{"formula": "MgFeNi5P13", "sg": "C2/c", "xc": "ML-r2SCAN meta-GGA", "universal elastic anisotropy (AU)": 0.277}
{"formula": "Ca5Pt2Ag", "sg": "I4/mcm", "xc": "ML-r2SCAN meta-GGA", "universal elastic anisotropy (AU)": 0.36}